Calculated results with some random noise added

approximate HSE predicts that an O monovacancy paired with F incorporated on the O sublattice (V_O–F_O) in theta-aluminium oxide (space group C2/m) has an association energy (isolated defects minus complex) for F_O^{•} + V_O^{••} -> (F_O-V_O)^{•••} of -0.24 eV.
approximate HSE predicts that Nb incorporated on the Zr sublattice paired with Ge incorporated on the Zr sublattice (Nb_Zr–Ge_Zr) in baddeleyite (zirconium oxide) has an association energy (isolated defects minus complex) for Ge_Zr′′ + Nb_Zr^{×} -> (Ge_Zr-Nb_Zr)′′ of 0.25 eV.
approximate HSE gives Ga incorporated on the Al sublattice paired with C incorporated on the N sublattice (Ga_Al–C_N) in wurtzite aluminum nitride an association energy (isolated defects minus complex) for C_N′ + Ga_Al^{×} -> (C_N-Ga_Al)′ of 0.12 eV.
approximate HSE predicts that F incorporated on the O sublattice paired with Al incorporated on the Hf sublattice (F_O–Al_Hf) in ordered Hf0.5Zr0.5O2 (space group Pc) (long-range-ordered alloy) has an association energy (isolated defects minus complex) for Al_Hf′ + F_O^{×} -> (Al_Hf-F_O)′ of 0.21 eV.
approximate HSE predicts that O incorporated on the C sublattice paired with Al incorporated on the Si sublattice (O_C–Al_Si) in 3C-silicon carbide has an association energy (isolated defects minus complex) for E_F at the CBM of 1.39 eV.
approximate HSE predicts that the Li interstitial paired with Cd incorporated on the Ga sublattice (Li_i–Cd_Ga) in wurtzite gallium(III) nitride has an association energy (isolated defects minus complex) for Cd_Ga^{×} + Li_i^{•} -> (Cd_Ga-Li_i)^{•} of 0.4 eV.
approximate HSE predicts that N incorporated on the O sublattice paired with Mg incorporated on the Hf sublattice (N_O–Mg_Hf) in monoclinic hafnium dioxide (space group P21/c) (remark: Mg_Hf–N_O(+3) has rearranged away from the named sites; the host may rearrange around N_O(+3)) has an association energy (isolated defects minus complex) for Mg_Hf^{×} + N_O^{•••} -> (Mg_Hf-N_O)^{•••} of 3.66 eV.
approximate HSE predicts that Li on Ga's site next to S on O's site in β-Ga2O3 (space group C2/m) has an association energy (isolated defects minus complex) for Li_Ga′′ + S_O^{••} -> (Li_Ga-S_O)^{×} of 2.4 eV.